Neural-network predictions for real and hypothetical materials.

Formula & Space group & Theory & Negative ratio of transverse to axial strain \\
\hline
Ag₃Ge₄Mg₄O₁₂Rh₃S₅ & Imma & ML-DFT (r2SCAN) & 0.311 \\